Estimates, from a fitted model

Columns: ML-estimated electron affinity EA [eV]; ML-estimated average atomic volume [Å³]; ML-estimated bulk modulus [gigapascals]; ML-estimated Debye temperature [K]; ML-estimated fundamental gap [eV]
Zn₀.₃₂Sn₁.₆₈N₂, 4.25 14.5 120 397 1.53
NaSr₂ErS₄, 2.11 25 52 305 3.88
NBr₃, 4.16 30 8.0 121 2.75
Cs9LaNd3Cl21, 1.01 37 16 151 6.33
CH₆NSnF₃, 2.39 10.1 16 251 4.84
MoBr6, 5.29 31 11 128 1.51
As0.69InSb0.31, 4.46 30 56 231 0.16
CuSb₀.₉As₀.₁S₂, 3.43 21 48 267 1.40
Ce₃Zn₃As₅, 3.60 23 71 266 0.40
Ca2BeGa4S9, 3.18 21 49 319 3.75
NaSbTeI₂, 4.00 36 19 133 1.30
Cs₀.₈K₀.₂O₁.₈₇, 2.71 23 19 147 1.98
AlN₀.₇₅As₀.₂₅, 2.91 12.8 150 675 2.74
CsCu, 1.72 42 8 96.6 2.35
P₂H₆, 2.06 13.8 4.7 235 6.22
AgI₂Cl₇, 5.10 29 12 129 2.22
KGePS₄ (space group P2₁/c, No. 14), 3.07 26 16 210 2.78
Zn₀.₁₂Al₁.₈₈N₂, 1.55 10.5 210 909 5.80
Rb₄MnCl₈, 4.61 30 14 152 1.78
Sc₂ZnF₈, 2.77 13.5 77 439 8.59
CH₅N₂SnCl₃, 3.41 15.4 11 200 3.42
Kr0.9Cu0.1, 1.42 40 5.7 86.7 8.42